Machine-learning estimates, not calculations

## Pt₃Sn(111) coating on Ni₂Si(101)
ML-estimated r2SCAN+rVV10 results
remark: this method has passed no lab check, and failed one on pairs that react
interfacial work of separation: 3.4 J m-2

## CdSe(110) [F-43m]/NdAlO₃(11-20) [R-3c] junction
ML-estimated r2SCAN+rVV10 results
interfacial work of separation: 0.7 J m-2

## YOF(01-12) [R-3m]/YI₃(0001) [R-3] junction
ML-estimated r2SCAN+rVV10 results
interfacial work of separation: 0.3 J m-2

## Ti₂C(111) [Fd-3m]/NiSb(0001) [P6₃/mmc] junction
ML-estimated r2SCAN+rVV10 results
interfacial work of separation: 4.4 J m-2

## K₂SnCl₆(110) [Fm-3m]/AlF₃(11-20) [R-3c] junction
ML-estimated r2SCAN+rVV10 results
interfacial work of separation: 0.6 J m-2

## AuSn(0001) [P6₃/mmc]/MoO₂(100) [P4₂/mnm] junction
ML-estimated r2SCAN+rVV10 results
interfacial work of separation: 0.7 J m-2

## Ir(110) [Fm-3m]/PbTe(110) [Fm-3m] junction
ML-estimated r2SCAN+rVV10 results
remark: this method failed a lab check: work of separation
interfacial work of separation: 2.3 J m-2

## MoS₂(0001) [R3m]/Bi₂SiO₅(110) [Cmc2₁] junction
ML-estimated r2SCAN+rVV10 results
interfacial work of separation: 0.2 J m-2

## RhSi(100) [P2₁3]/MoGe₂(101) [Pnma] junction
ML-estimated r2SCAN+rVV10 results
interfacial work of separation: 2.7 J m-2

## NiMnSb(100) [F-43m]/NbSb₂(20-1) [C2/m] junction
ML-estimated r2SCAN+rVV10 results
interfacial work of separation: 2.2 J m-2

## Ta₂Se(001) [P4/nmm]/NaBr(100) [Fm-3m] junction
ML-estimated r2SCAN+rVV10 results
remark: this method failed a lab check: work of separation
interfacial work of separation: 0.3 J m-2

## Fm-3m Pt(111) on Fm-3m YP(100)
ML-estimated r2SCAN+rVV10 results
interfacial work of separation: 2.8 J m-2

## Zr(0001) coating on N-ended tungsten carbide-type TaN(10−12)
ML-estimated r2SCAN+rVV10 results
remark: this method has passed no lab check, and failed one on pairs that react
interfacial work of separation: 4.4 J m-2

## Gd₂BiO₂(103) [I4/mmm]/Nb₂Se₃(10-1) [P2₁/m] junction
ML-estimated r2SCAN+rVV10 results
interfacial work of separation: 0.9 J m-2

## MgB₂(10-11) [P6/mmm]/AuI(001) [P4₂/ncm] junction
ML-estimated r2SCAN+rVV10 results
remark: this method failed a lab check: work of separation
interfacial work of separation: 0.4 J m-2

## CrB(111) [Cmcm]/MoSi₂(001) [I4/mmm] junction
ML-estimated r2SCAN+rVV10 results
interfacial work of separation: 3.5 J m-2

## TaN(11-20) [P-6m2]/Ta₂O₅(100) [C2/c] junction
ML-estimated r2SCAN+rVV10 results
remark: this method failed a lab check: work of separation
interfacial work of separation: 2.9 J m-2

## VRh₃(111) [Pm-3m]/Ba₃P₂O₈(0001) [R-3m] junction
ML-estimated r2SCAN+rVV10 results
remark: this method failed a lab check: work of separation
interfacial work of separation: 0.9 J m-2

## Au(110) [Fm-3m]/PbClF(001) [P4/nmm] junction
ML-estimated r2SCAN+rVV10 results
remark: this method failed a lab check: work of separation
interfacial work of separation: 0.5 J m-2

## Ir(111) on SiC(10−10) (4H structure)
ML-estimated r2SCAN+rVV10 results
remark: this method failed its lab check
interfacial work of separation: 3.5 J m-2

## GaAs(110) [F-43m]/BiFeO₃(11-20) [R3c] junction
ML-estimated r2SCAN+rVV10 results
interfacial work of separation: 1.4 J m-2

## I-42d AgAlSe2(101) on I-42d CuGaTe2(110)
ML-estimated r2SCAN+rVV10 results
interfacial work of separation: 0.3 J m-2

## Ir(111) [Fm-3m]/Co(10-10) [P6₃/mmc] junction
ML-estimated r2SCAN+rVV10 results
interfacial work of separation: 4.5 J m-2

## TiGe₂(111) [Fddd]/GeSe(100) [Pnma] junction
ML-estimated r2SCAN+rVV10 results
remark: this method failed a lab check: work of separation
interfacial work of separation: 0.5 J m-2